PdP2O6F2 (space group P-3) | ML-r²SCAN+rVV10 (remark: without LO-TO splitting) | highest optical phonon frequency at Γ: 1147 cm^-1
Sr3CuSbO6 (space group R-3c) | ML-r2SCAN (remark: without LO-TO splitting) | highest optical phonon frequency at Γ: 645 cm^-1
orthorhombic AgAlO₂ | ML-r2SCAN (remark: without LO-TO splitting) | highest optical phonon frequency at Γ: 836 cm^-1
MgCd₂S₃ (space group P-1) | ML-r²SCANh (remark: without LO-TO splitting) | highest optical phonon frequency at Γ: 364 cm^-1